# Properties predicted by machine learning (not simulated directly)

According to ML-DFT-r2SCAN, glassy 83.7SiO2·14Al2O3·2.3La2O3 (remark: a learned potential made the glass) has an estimated E_g including tail states of 4.51 eV.

According to ML-DFT-r2SCAN, the (10-1) face of W2NdCsO8 in #15 (remark: 4f levels left out) has an IP of 6.83 eV.

At the ML-DFT-HSE06 level, Rb on B's site in Rb2GeB4O9 in P21 (remark: further charges may be stable) shows an ε(0/−) − E_v of 2.35 eV.

At the ML-DFT-r2SCAN level, ScHfPd2 in P4/mmm shows a plasma frequency of 5.79 eV.

At the ML-r2SCAN+rVV10 level, the vanadium diselenide/molybdenum diselenide monolayer contact shows an unrelaxed work of separation W_sep of 0.32 J/m².

At the ML-r2SCAN+rVV10 level, Cs2N3Cl in #127 shows an elastic shear modulus of 10.3 GPa.

According to ML-DFT-r2SCAN, TlGdOSe in P4/nmm (at 300 K) has an isotopically pure lattice thermal conductivity of 1.81 W/m·K.

At the ML-r2SCAN+rVV10 level, AgMoPS in #160 shows an elastic shear modulus of 44.1 GPa.

According to ML-DFT-PBEsol, a neutral Vac_Cu center in copper(I) gallium oxide in #122 (Cu-rich) has a formation energy of -0.13 eV.

At the ML-r2SCAN+rVV10 level, the gold(100)/bismuth oxychloride monolayer contact shows an unrelaxed work of separation W_sep of 0.40 J/m².

At the ML-r2SCAN+rVV10 level, ScY2LaS4 in #10 shows an estimated bandgap of 0.00 eV.

According to ML-HSE06 + SOC, GaP0.375Sb0.625/In0.25Al0.75As0.25P0.75 on GaAs(001) (remark: this method failed a lab check) has a ΔE_v (first layer relative to the second layer) of 1.38 eV.